# Output of a DFT surrogate for possibly hypothetical materials

When Ag₄ZrS₄ (space group Ima2, no. 46) is calculated with ML-r2SCAN+rVV10, the shear wave velocity is 1.4 km/s.
We ran ML-r2SCAN on Ti₆As₂N (space group C2/m, no. 12) and found that its shear wave velocity is 3.9 km/s.
We ran ML-r2SCAN on Fe₃Ge₃O₂ (space group P31m, no. 157) and found that its shear wave velocity is 2.3 km/s.
We ran ML-r2SCAN+rVV10 on GeNTe (space group C2/m, no. 12) and found that its shear wave velocity is 1.6 km/s.
When ScNi2Zn4 (space group I4/mmm) is calculated with ML-r2SCAN, the shear wave velocity is 2.8 km/s.
When Ba₄Tl₂In₃Se₈S₅ (space group P4/mbm, no. 127) is calculated with ML-r2SCAN+rVV10, the shear wave velocity is 1.8 km/s.
When Ba₃CaZn₁₂B₄ (space group P6₃mc, no. 186) is calculated with ML-r2SCAN, the shear wave velocity is 2.4 km/s.
We ran ML-r2SCAN on Fe₃NiSnS₆ (space group R3̄m, no. 166) and found that its shear wave velocity is 2.6 km/s.